compound & functional & remark & elastic modulus [GPa] \\
\hline
amorphous Ba73Mg16P11 oxide & ML-r²SCAN+rVV10 & a learned potential made the glass & 44.1 \\
a-Sb-Si-Ag-Zn (24 at.% Si, 16 at.% Ag and 10 at.% Zn, balance Sb) & ML-r²SCAN+rVV10 & a learned potential made the glass & 48.5 \\